Task: estimate the ML-r²SCAN+rVV10 with HSE06 band edges result for a Ti2AlN(0001) [P63/mmc]/InGaP2(112) [P-4m2] [zincblende (110)] Schottky contact (remark: this method failed a lab check).
Answer: electron barrier 0.62 eV

Q: What does ML-r²SCAN+rVV10 with HSE06 band edges give for a DyH2(111) [Fm-3m]/MgF2(110) [P42/mnm] Schottky contact (remark: this method failed a lab check; 4f levels left out)?
A: The electron barrier is 1.72 eV.

Task: estimate the ML-r²SCAN+rVV10 with HSE06 band edges result for a TaP(001) [I41md]/MoO3(100) [Pnma] Schottky contact (remark: this method failed a lab check).
Answer: electron barrier 0.19 eV

Q: What does ML-r²SCAN+rVV10 with HSE06 band edges give for a Tm(0001) [P63/mmc]/BeTe(110) [F-43m] Schottky contact (remark: this method failed a lab check; 4f levels left out)?
A: The electron barrier is 0.96 eV.

Q: What does ML-r²SCAN+rVV10 with HSE06 band edges give for a ZrN(100) [Fm-3m]/SrBi2O4(100) [C2/m] Schottky contact (remark: this method failed a lab check)?
A: The electron barrier is 0.06 eV.

Task: estimate the ML-r²SCAN+rVV10 with HSE06 band edges result for a FePt(001) [P4/mmm]/YPO4(100) [I41/amd] Schottky contact, coincidence cell 2 (remark: this method failed a lab check).
Answer: electron barrier 3.05 eV

Task: estimate the ML-r²SCAN+rVV10 with HSE06 band edges result for a NiSi2(111) [Fm-3m]/ZnSnSb2(110) [I-42d] Schottky contact (remark: this method failed a lab check).
Answer: electron barrier 0.22 eV

Q: What does ML-r²SCAN+rVV10 with HSE06 band edges give for a Nb3Si(100) [P42/n]/Gd2Ti2O7(110) [Fd-3m] Schottky contact (remark: this method failed a lab check; 4f levels left out)?
A: The electron barrier is 0.57 eV.